Estimates only: a machine-learned model predicted what each named method would give, and no value below is a calculation or measurement. Some random noise has been added.

For an interface between Hf0.6Mg0.4O1.6 and Si(100) containing a single scandium interstitial (remark: an idealized interface; a learned potential made the glass), the segregation energy (dopant energy at the best interface site minus that inside the semiconductor) expected from ML-r2SCAN is -4.16 eV.
Result for a dopant-vacancy complex of composition S3SbV in diamond-cubic germanium (Fd-3m), ML-HSE06 level, full dissociation energy (cost of separating the cluster into a vacancy and individual dopants, all neutral): 8.06 eV.
ML-r²SCAN+rVV10 predicts the relaxed work of separation for the Ru(0001)-on-Si-terminated La2SiO5(010) interface carrying 1/2 ML of chlorine (remark: this method failed a lab check: a work of adhesion's change between two substrates) to be about 0.56 J/m2.
We report the ML-r2SCAN relaxed adhesion energy (work per area to split the interface, minimized over which surface keeps the impurity) for Pd(001)/CdF2(111) with boron at an areal density of 4.8 nm^-2 between film and substrate (remark: not checked against measurements) as 0.59 J/m2.
In the case of a layer of Tl(0001) on a substrate of MoB2(01-12) with a sheet density of 1.2e15 hydrogen atoms per cm² sandwiched between them (remark: this method has passed no lab check, and failed one on pairs that react), the relaxed work of adhesion from ML-r²SCAN+rVV10 is about 0.7 J/m2.
In this work, the relaxed work of separation (impurity left on the energetically preferred surface) for the Ir(001)-on-TiN(001) interface carrying hydrogen at 3.7 atoms per nm² (remark: this method has passed no lab check, and failed one on pairs that react) at the ML-r²SCAN+rVV10 level is 2.73 J/m2.
